{"formula": "Ca3TiBr4N4", "sg": "R-3m", "xc": "ML-evGW0", "estimated E_gap [eV]": 3.11}
{"formula": "Cl8 Cr1 K5", "sg": "P4/nmm, #129", "xc": "ML-r²SCAN+U", "estimated E_gap [eV]": 2.97}
{"formula": "ZrPtGe2", "sg": "Cmcm", "xc": "ML-r²SCAN+rVV10", "modulus of elasticity in shear [GPa]": 46.1}
{"formula": "I6 La8 Pu1 Ru4 Sc1", "sg": "P2/m, #10", "xc": "ML-r²SCAN+rVV10", "enthalpy of formation [eV per atom]": -1.01}
{"formula": "Li2 Sn1 Te3", "sg": "Cmc21, #36", "case": "substitutional Sb impurity at the Te site (Sb_Te)", "xc": "an ML model of the study of a defect (r²SCAN, against HSE06's band edges)", "remark": "further charges may be stable", "ΔHf of the defect at EF = E_VBM + Eg/2 in its most favorable growth limit [eV]": 1.20}
{"formula": "Cu1 Mg2 Sc1 Te4", "sg": "I-42m, #121", "xc": "ML-r²SCAN+rVV10", "valence-band hole effective mass [m0]": 1.77}
{"formula": "K5 Se3", "sg": "I4/m, #87", "xc": "ML-r²SCAN+rVV10", "electron band mass [m0]": 0.41}
{"formula": "Ca2 F8 Na3", "sg": "C2/m, #12", "xc": "ML-DFT-r2SCAN", "modulus of elasticity in shear [GPa]": 21.2}
{"formula": "amorphous Sn42In33Ga25 oxide", "xc": "ML-r²SCAN+rVV10", "remark": "a learned potential made the glass", "mass density ρm [g/cm³]": 6.43}
{"formula": "LaPb3 on top of GaN (10-10)", "xc": "ML-DFT-r2SCAN", "interfacial energy [J m⁻²]": 0.60}
{"formula": "Al2 Ga3 Li5 Se20 Si5", "sg": "I-4, #82", "case": "T = 300 K", "xc": "ML-DFT-r2SCAN", "lattice thermal conductivity without isotope scattering [W/m·K]": 2.58}
{"formula": "Ag3InTe4", "sg": "I4/mmm", "xc": "ML-DFT-HSE06", "estimated E_gap [eV]": 0.00}
{"formula": "In0.1875Ga0.8125As/In0.1875Al0.5Ga0.3125As (substrate: GaAs(001))", "xc": "ML-HSE06 + SOC", "remark": "this method failed a lab check", "CBO (second layer − the first layer) [eV]": 0.47}
{"formula": "Ce2 Cl2 O17 Se7", "sg": "P2/c, #13", "xc": "ML-DFT-r2SCAN", "enthalpy of formation [eV per atom]": -1.42}
{"formula": "Br1 H1 O1 Sn1", "sg": "P42/nmc, #137", "xc": "ML-r²SCAN+rVV10, averaged at 300 K", "avg. mh* [m0]": 0.89}
{"formula": "As2 Hf1 Li1 S6", "sg": "P-31c, #163", "xc": "ML-r²SCAN+rVV10, quasi-harmonic to first order", "αV/3 at 300 K (r2SCAN) [10⁻⁶/K]": 18.5}
{"formula": "Sc6Rh5Pd", "sg": "Immm", "xc": "ML-DFT-r2SCAN", "intraband plasma frequency [eV]": 4.52}
{"formula": "amorphous 62Ga2O3–27Li2O–11B2O3 (mol%)", "xc": "ML-r²SCAN+rVV10", "remark": "a learned potential made the glass", "formation energy [eV per atom]": -2.12}
{"formula": "HoHg (110) [Pm-3m] deposited on YZn (110) [Pm-3m]", "xc": "ML-r²SCAN+rVV10", "remark": "this method failed a lab check", "work per unit area to separate the interface into two free surfaces [J m⁻²]": 2.36}
{"formula": "SrCaSb2Se4", "sg": "P2/m", "xc": "ML-DFT-HSE06", "estimated E_gap [eV]": 0.08}
{"formula": "K2Cr2UTe6", "sg": "C2/m", "xc": "ML-DFT-HSE06", "high-frequency dielectric constant": 7.81}
{"formula": "Mn1 Sc1 Ta2", "sg": "Pmmm, #47", "xc": "ML-DFT-r2SCAN", "intraband plasma frequency [eV]": 3.89}
{"formula": "diamond-type C (110) with an Al (111) overlayer", "xc": "ML-r²SCAN+rVV10 with HSE06 band edges", "n-type SBH [eV]": 4.15}
{"formula": "Cl3 Si10 Sn2 Y5", "sg": "Pmmm, #47", "case": "(110) slab", "xc": "ML-DFT-r2SCAN", "work function [eV]": 3.96}
{"formula": "Al3 N4 Y1", "sg": "P63mc, #186", "xc": "ML-DFT-r2SCAN", "modulus of elasticity in shear [GPa]": 76}
{"formula": "VAg2HgAs2Se3S8", "sg": "P1", "xc": "ML-r²SCAN+rVV10", "incompressibility [GPa]": 24.2}
{"formula": "non-crystalline Sr0.65Al0.35OxNy (N/(N+O) = 0.18)", "xc": "ML-DFT-r2SCAN", "remark": "a learned potential made the glass", "dielectric constant κ (static)": 13.2}
{"formula": "C16H16HgN2O8S2", "sg": "P-1, #2", "xc": "ML-r²SCAN+rVV10", "remark": "without LO-TO splitting", "ω_max(Γ) [1/cm]": 3381}
{"formula": "β-In0.25Ga1.75O3/β-Al1.5In0.5O3 on β-Al1.25Ga0.75O3(001)", "xc": "an ML model of a dielectric-dependent hybrid + SOC", "remark": "this method failed a lab check", "VBO (first layer − the second layer) [eV]": 0.24}
{"formula": "Ba5 Ga2 In1", "sg": "I4/mcm, #140", "xc": "ML-DFT-r2SCAN", "intraband plasma frequency [eV]": 1.53}
{"formula": "Ca1 Po1 Se3", "sg": "Pnma, #62", "case": "Ca self-interstitial (Ca_i)", "xc": "ML-DFT-HSE06", "remark": "further charges may be stable", "(+1/0) defect level above the top of the valence band [eV]": 1.37}
{"formula": "Ga4 Y3", "sg": "Cmcm, #63", "case": "(100) slab", "xc": "ML-DFT-r2SCAN", "E_surf [J m⁻²]": 1.30}